CuOsF7 in Imma by ML-HSE06 hybrid DFT → predicted band gap 3.14 eV
BaCMn in P4/nmm by ML-HSE06 hybrid DFT → predicted band gap 0.00 eV